The following values are all machine-learning estimates of the named functional's results, rather than calculations or measurements. Some random noise has been added.

Next is Na at an interstitial site at the interface between Na and SiGe(001) (remark: an idealized interface), where ML-predicted r2SCAN puts the solute segregation energy (energy with the dopant at its preferred interface site less that with it in the semiconductor) at about -0.79 eV.
Evaluating the segregation energy (minimum dopant energy over interface sites minus its energy within the semiconductor) for an extra Mo atom between lattice sites at the plane of contact between Mo3Ge and Si(111) (remark: an idealized interface) with ML-predicted r2SCAN gives -2.9 eV.
For reference, the ML-predicted r2SCAN segregation energy (minimum dopant energy over interface sites minus its energy within the semiconductor) for one Ti atom in an interstitial position at the buried interface of Pb-covered Si(001) (remark: an idealized interface) is about -0.7 eV.
The ML-predicted r2SCAN value of the dopant segregation energy (positive if the dopant prefers the semiconductor interior to every interface site) for interstitial Ta located at the Si(001)/Ti3Au boundary (remark: an idealized interface) is -2.8 eV.
The ML-predicted r2SCAN result for the segregation energy (minimum dopant energy over interface sites minus its energy within the semiconductor) of a single C interstitial at the interface of amorphous Al2Mg2O5 on Si(001) (remark: an idealized interface; a learned potential made the glass) is -0.8 eV.
Property: solute segregation energy (energy with the dopant at its preferred interface site less that with it in the semiconductor); system: one Au atom in an interstitial position at the Rh/Si(001) interface (remark: an idealized interface); ML-predicted r2SCAN value: -2.2 eV.
ML-predicted r2SCAN predicts the minimum segregation energy (interface minus semiconductor interior, at the most favourable site) for a single C interstitial sitting between the NiAs2 (relaxed from COD 9012572) film and the Ge(001) surface (remark: an idealized interface) to be -1.5 eV.
